ML-r2SCAN0 predicts that CsFeO2 (P213) (remark: without LO-TO splitting) has a top zone-centre optical mode of 788 cm⁻¹.

ML-HSE06 + spin-orbit coupling gives the junction between Al₀.₅₆₂₅Ga₀.₄₃₇₅As and ZnS₀.₄₃₇₅Te₀.₅₆₂₅ on GaAs(001) (remark: this method failed a lab check) a CBO (second layer relative to the first layer) of 0.02 eV.

ML-r2SCAN+rVV10 predicts that a-Sn₀.₃₈Ga₀.₃₆Si₀.₂₆O₁.₈₂ (remark: a learned potential made the glass) has an E-modulus of 101 GPa.

ML-r2SCAN gives crystalline ZnW on HfO₂, with 4.5 O/nm² at the interface (remark: a learned potential made the glass; this method failed a lab check) an eWF of 4.41 eV.

ML-r2SCAN+U predicts that CdNiAs2O4 (Cmcm) has a shear modulus of elasticity of 26.5 GPa.

ML-r2SCAN gives the (0001) surface of Y3Ni2Al7 (R-3m) a surface energy of 1.56 J/m^2.

ML-r2SCAN gives MnTaWO6 (P42nm) an orientation-averaged linear expansion coefficient α(300 K) of 4.7 ×10⁻⁶ K⁻¹.

ML-r2SCAN gives Y12Co6Sb (Im-3) a shear modulus of elasticity of 32.4 GPa.

ML-r2SCAN gives SnZrSbGe (P3̄m1) an E_f of -0.33 eV per atom.

ML-r2SCAN predicts that crystalline Mo₃WC₄ on Al₂O₃, with 7 O/nm² at the interface (remark: a learned potential made the glass) has an unrelaxed work of separation of 1.80 J/m^2.

ML-HSE06 predicts that RhIn₁₅Se₃₂ (C2) has a predicted band gap E_g of 1.23 eV.

an ML model of a learned potential gives amorphous La62Si33Y5 oxynitride with 27% N a density (d) of 5.32 g/cm3.